crystal, symmetry, theory, total (electronic + ionic) dielectric constant
Ba16Sr7HgU8O48, I4/mmm, ML-DFT (r2SCAN), 21